Neural-network predictions for real and hypothetical materials.

compound; functional; equilibrium interfacial distance d0 [Å]
KCl(110) with a Pb(001) overlayer; ML-r²SCAN+rVV10; 3.36
Li2CO3(001) with an Ag(001) overlayer; ML-r²SCAN+rVV10; 2.68
bixbyite-structured In2O3(110) with a RuAl(110) overlayer; ML-r²SCAN+rVV10; 1.53
TiC(001) with a Zn(0001) overlayer; ML-r²SCAN+rVV10; 2.34
Cr(110) on InTaO4(010) (wolframite structure); ML-r²SCAN+rVV10; 1.42
CuZn(110) on MgTiO3(10−14) (ilmenite structure); ML-r²SCAN+rVV10; 1.76
TiSi-terminated Ti5Si3(0001) with a TiN(001) overlayer; ML-r²SCAN+rVV10; 2.05
Zn(0001) on TiO2(101) (rutile structure); ML-r²SCAN+rVV10; 2.35
LaOBr(001) with a Ru(0001) overlayer; ML-r²SCAN+rVV10; 2.53
TaN-terminated Ta2N(11−21) with a La(111) overlayer; ML-r²SCAN+rVV10; 2.56
TiSi-terminated Ti5Si3(0001) with a Pt3Sn(111) overlayer; ML-r²SCAN+rVV10; 1.88
Ce(001) on TiC(001) (rock salt structure); ML-r²SCAN+rVV10; 2.28
LaGaO3(010) with a Cu(111) overlayer; ML-r²SCAN+rVV10; 1.64
YOF(0001) with a CuAu(101) overlayer; ML-r²SCAN+rVV10; 2.50
Mo(110) on Si3N4(10−10) (α-silicon nitride structure); ML-r²SCAN+rVV10; 1.89
Al3Sc(111) on HfN(110) (rock salt structure); ML-r²SCAN+rVV10; 2.23
Al-terminated Ti2AlN(0001) with a Cu(001) overlayer; ML-r²SCAN+rVV10; 1.93
SrF2(110) with a Fe(110) overlayer; ML-r²SCAN+rVV10; 2.36
Pt2Si(100) with a NiAl(110) overlayer; ML-r²SCAN+rVV10; 2.04
RuAl(110) on LaGaO3(120) (orthorhombic perovskite structure); ML-r²SCAN+rVV10; 1.47
MoN(10−11) with a Zn(0001) overlayer; ML-r²SCAN+rVV10; 2.06
Ce(111) on WSi2(101) (molybdenum disilicide structure); ML-r²SCAN+rVV10; 2.05
AlPO4(10−12) with an Al3Sc(111) overlayer; ML-r²SCAN+rVV10; 1.70
B-terminated HfB2(0001) with a Pd(111) overlayer; ML-r²SCAN+rVV10; 1.92